ML-DFT (r2SCAN) gives Cs7ZnCd28P22 (Cm, no. 8) a formation energy of -0.32 eV/atom.
ML-r²SCAN+U+rVV10 predicts that IrNiMg<sub>2</sub>O<sub>6</sub> (P2<sub>1</sub>/c) has a formation energy of -1.73 eV/atom.
ML-DFT (r2SCAN) gives Pd4PaS4 (C2/m, no. 12) a formation energy of -0.83 eV/atom.
ML-r²SCANh gives Cd<sub>16</sub>Hg<sub>15</sub>BaO<sub>32</sub> (C2/m) a formation energy of -0.91 eV/atom.
ML-r²SCAN+U+rVV10 gives Ti<sub>8</sub>Ga<sub>7</sub>SbF<sub>48</sub> (P-1) a formation energy of -3.24 eV/atom.
ML-DFT (r2SCAN) gives GaBiTeO<sub>6</sub> (P-6c2) a formation energy of -1.45 eV/atom.
ML-DFT (r2SCAN) predicts that TiZr<sub>2</sub>O<sub>6</sub> (P2<sub>1</sub>2<sub>1</sub>2<sub>1</sub>) has a formation energy of -3.59 eV/atom.
ML-DFT (r2SCAN) predicts that Sc<sub>19</sub>Si<sub>2</sub>N<sub>19</sub> (I4/mmm) has a formation energy of -2.06 eV/atom.